Surrogate-model predictions

With estimated r²SCAN+rVV10, we obtain for WN(0001) on a ZrNi3(0001) substrate a work per unit area to separate the interface into two free surfaces of 5.22 J/m².

With estimated r²SCAN+rVV10, we obtain for Li(110) on a hexagonal C(0001) substrate a work per unit area to separate the interface into two free surfaces of 0.81 J/m².

Calculations on Os(0001) on an In(101) substrate with estimated r²SCAN+rVV10 yield a work per unit area to separate the interface into two free surfaces of 3.11 J/m².

With estimated r²SCAN+rVV10, we obtain for Co2FeAl(110) on a NbAs2(20-1) substrate a work per unit area to separate the interface into two free surfaces of 2.91 J/m².

Calculations on ZrIr3(100) on an YMg(111) substrate with estimated r²SCAN+rVV10 yield a work per unit area to separate the interface into two free surfaces of 4.15 J/m².

With estimated r²SCAN+rVV10, we obtain for CuAu(101) on an Al5C3N(0001) substrate (remark: this method failed a lab check: work of separation) a work per unit area to separate the interface into two free surfaces of 1.46 J/m².

Calculations on Na(110) on a LaRu2(100) substrate with estimated r²SCAN+rVV10 yield a work per unit area to separate the interface into two free surfaces of 1.26 J/m².

Calculations on SmRh(110) on a ZnO(10-10) substrate with estimated r²SCAN+rVV10 (remark: this method failed a lab check: work of separation) yield a work per unit area to separate the interface into two free surfaces of 2.14 J/m².